To the reader: each result here is what a machine-learned model estimates the named functional would give, not a calculation or measurement. Some random noise has been added.

Question: For Mo(110) on La2O3(0001) (A-type sesquioxide structure) with 2.8 H atoms per square nanometre trapped beneath the film (remark: this method failed a lab check: a work of adhesion's change between two substrates), what is the interfacial work of separation in ML-estimated r2SCAN+rVV10? Answer: about 1.33 J/m2.
In this work, the pair binding energy (energy of the isolated neutral defects minus that of the neutral pair) for substitutional Sb on the Be site paired with the O monovacancy at nearest-neighbour distance in wurtzite BeO at the ML-estimated HSE06 level is about 3.7 eV.
The short answer is that the ML-estimated HSE06 neutral binding energy (referenced to the two isolated neutral defects, positive if pairing is favoured) for the nearest-neighbour configuration of an extra Pt atom between lattice sites and the C_i defect in SiGe, ordered as zinc blende (the real alloy is random) is 1.3 eV.
The ML-estimated r2SCAN work of separation for the Ir(111)-on-Pt-ended delafossite-type PtCoO2(0001) interface carrying an amount of Cl equivalent to 0.43 ML (remark: not checked against measurements) is 0.24 J/m2.
For reference, the ML-estimated r2SCAN relaxed interfacial work of separation for Cu(001) bonded to wurtzite-type ZnO(10-10) with F at 8.0 atoms per nm² in between (remark: not checked against measurements) is 0.57 J/m².
ML-estimated HSE06 neutral-pair binding energy (positive when the pair is more stable than its separate neutral parts) for the Cr_i defect and an extra Ag atom between lattice sites on neighbouring sites in crystalline InGaZnO4, with Ga and Zn ordered in rows: about 0.07 eV.
For reference, the ML-estimated r2SCAN relaxed interfacial work of separation for an overlayer of Cr(110) on NaCl(001) (rock salt structure) with an amount of O equivalent to 0.56 ML at the buried interface (remark: not checked against measurements) is about 0.2 J/m2.
The ML-estimated r2SCAN data give the relaxed work of adhesion for Au(111)/Pd-ended delafossite-type PdCoO2(0001) with Ti at a dose of 2.1e14 cm^-2 between film and substrate (remark: not checked against measurements) as 2.63 J/m2.
The ML-estimated r2SCAN segregation energy per atom (most stable interface position minus a position inside the semiconductor) for interstitial Cl located at the Si(110)/Sr boundary (remark: an idealized interface) is -7.20 eV.
This section concerns the defect in germanium made by adding the F interstitial to a vacant site bordered by two Al in substitutional positions (remark: all defects neutral), whose binding energy of the added interstitial in ML-estimated HSE06 is about 3.3 eV.
For an interface holding B at 13.0 atoms per nm² between Au(001) and Al-ended Nb2AlC(0001) (211 MAX structure) (remark: this method has passed no lab check, and failed one on pairs that react), the relaxed work of separation (impurity left on the energetically preferred surface) at the ML-estimated r2SCAN+rVV10 level of theory is about 2.5 J/m².
